film of Ag (111) on Ca-terminated CaZrO₃ (010) (orthorhombic perovskite structure); ML-r²SCAN+rVV10 (remark: this method failed a lab check); work of separation 0.78 J/m²
film of Os (0001) on LiGaO₂ (100) (β-NaFeO2 structure); ML-r²SCAN+rVV10 (remark: this method failed a lab check); work of separation 2.23 J/m²
film of CoAl (110) on Sc₂O₃ (110) (bixbyite structure); ML-r²SCAN+rVV10 (remark: this method failed a lab check); work of separation 1.27 J/m²
film of Au (111) on Sc-terminated ScB₂ (0001) (aluminium diboride structure); ML-r²SCAN+rVV10 (remark: this method failed a lab check); work of separation 3.91 J/m²
film of Al (111) on B-terminated TaB₂ (0001) (aluminium diboride structure); ML-r²SCAN+rVV10 (remark: this method failed a lab check); work of separation 2.42 J/m²
CuZn(110) on MgAl2O4(001) (spinel structure); ML-r²SCAN+rVV10 (remark: this method failed a lab check); work of separation 0.58 J/m²
film of Al (001) on Sn-terminated CaSnO₃ (010) (orthorhombic perovskite structure); ML-r²SCAN+rVV10 (remark: this method failed a lab check); work of separation 2.40 J/m²
film of Cr (110) on Ca-terminated CaSnO₃ (010) (orthorhombic perovskite structure); ML-r²SCAN+rVV10 (remark: this method failed a lab check); work of separation 1.43 J/m²
film of Bi (0001) on O-terminated PtCoO₂ (0001) (delafossite structure); ML-r²SCAN+rVV10 (remark: this method failed a lab check); work of separation 1.55 J/m²
film of Ir (111) on Ti-terminated Ti₂GaC (0001) (211 MAX structure); ML-r²SCAN+rVV10 (remark: this method failed a lab check); work of separation 6.35 J/m²
CoAl(110) on HfSiO4(101) (zircon structure); ML-r²SCAN+rVV10 (remark: this method failed a lab check); work of separation 1.36 J/m²
film of Cd (0001) on Pd₂Si (0001) (Fe2P structure); ML-r²SCAN+rVV10 (remark: this method failed a lab check); work of separation 1.89 J/m²
Pb(001) on CoSi2(110) (fluorite structure); ML-r²SCAN+rVV10 (remark: this method failed a lab check); work of separation 1.51 J/m²
Nb(110) on Ta2O5(111) (B-type pentoxide structure); ML-r²SCAN+rVV10 (remark: this method failed a lab check); work of separation 2.22 J/m²
film of Li (110) on SiO₂ (001) (α-cristobalite structure); ML-r²SCAN+rVV10 (remark: this method failed a lab check); work of separation 2.38 J/m²
Mo(110) on WB(110) (α-MoB structure); ML-r²SCAN+rVV10 (remark: this method failed a lab check); work of separation 4.79 J/m²